Estimates, from a fitted model

Each compound, then its ML-estimated bandgap [eV]
Cs2ZnSn1.4Ge0.6S6: 2.86
Y3TlSi2S8: 2.66
Rb2.92K0.08P: 0.91
GdCo0.6Rh0.4O3: 0.95
In0.39Sn0.61Te: 0.38
Li0.2Cu1.8ZnSnS4: 1.47
P2_1/m K3La0.99Pr0.01As2O8: 5.41
Si0.25Ti0.75S2: 1.03